Calculated results with some random noise added

approximate HSE predicts that interstitial H in beta-Si3N4 (space group P63/m) has a transition level (+/-) above E_v of 4.28 eV.

approximate HSE gives the Nb–F complex (Nb_Zr–F_i) in monoclinic ZrO2 (space group P21/c) (remark: Nb_Zr–F_i can rearrange into a lower defect; the host may rearrange around F_i(0); F_i can rearrange into a lower defect) a complex binding energy (neutral defects, positive = bound) of 2.57 eV.